Estimated by a model fitted to DFT

{"formula": "cubic NiSi2(111) on orthorhombic Cu2CdGeS4(010)", "xc": "ML-estimated r²SCAN+rVV10", "remark": "this method failed a lab check: work of separation", "work of separation [J/m²]": 1.09}
{"formula": "cubic Cu3Au(111) on monoclinic ZrSe3(001)", "xc": "ML-estimated r²SCAN+rVV10", "remark": "this method failed a lab check: work of separation", "work of separation [J/m²]": 1.1}
{"formula": "hexagonal Ti2GaN(10-11) on TiSi2(021) (Cmcm)", "xc": "ML-estimated r²SCAN+rVV10", "work of separation [J/m²]": 2.58}
{"formula": "tetragonal Ti3Ge(110) on cubic YAg(111)", "xc": "ML-estimated r²SCAN+rVV10", "work of separation [J/m²]": 2.36}
{"formula": "orthorhombic HfSi(001) on orthorhombic TiGe2(111)", "xc": "ML-estimated r²SCAN+rVV10", "work of separation [J/m²]": 2.21}
{"formula": "cubic CoSi2(111) on cubic PdSb2(100)", "xc": "ML-estimated r²SCAN+rVV10", "work of separation [J/m²]": 1.57}
{"formula": "orthorhombic Ti6Ge5(011) on hexagonal Hf5Al3N(10-11)", "xc": "ML-estimated r²SCAN+rVV10", "work of separation [J/m²]": 3.82}
{"formula": "hexagonal BaNiO3(11-20) on cubic Ag2O(100)", "xc": "ML-estimated r²SCAN+rVV10", "work of separation [J/m²]": 1.33}
{"formula": "cubic BaMoO3(110) on cubic MgAl2O4(110)", "xc": "ML-estimated r²SCAN+rVV10", "remark": "this method failed a lab check: work of separation", "work of separation [J/m²]": 2.74}
{"formula": "cubic ThN(100) on orthorhombic Ir2Si(010)", "xc": "ML-estimated r²SCAN+rVV10", "work of separation [J/m²]": 3.24}
{"formula": "tetragonal MnIr(112) on tetragonal Bi2O2Te(103)", "xc": "ML-estimated r²SCAN+rVV10", "remark": "this method failed a lab check: work of separation", "work of separation [J/m²]": 1.88}
{"formula": "cubic InSb(110) on orthorhombic LaGaO3(100)", "xc": "ML-estimated r²SCAN+rVV10", "work of separation [J/m²]": 0.68}
{"formula": "hexagonal YGa2(10-11) on cubic Nb(111)", "xc": "ML-estimated r²SCAN+rVV10", "work of separation [J/m²]": 3.06}
{"formula": "tetragonal TiAl3(001) on tetragonal CuAlTe2(001)", "xc": "ML-estimated r²SCAN+rVV10", "remark": "this method failed a lab check: work of separation", "work of separation [J/m²]": 1.79}
{"formula": "orthorhombic KNbO3(010) on orthorhombic Sb2S3(100)", "xc": "ML-estimated r²SCAN+rVV10", "work of separation [J/m²]": 0.47}
{"formula": "orthorhombic BiGaO3(001) on trigonal Si3N4(10-10)", "xc": "ML-estimated r²SCAN+rVV10", "work of separation [J/m²]": 2.45}